formula	space group	method	high-frequency dielectric constant
monoclinic Y3Sc3Cu2Bi4Se6O6	P2_1	ML-r2SCAN	10.7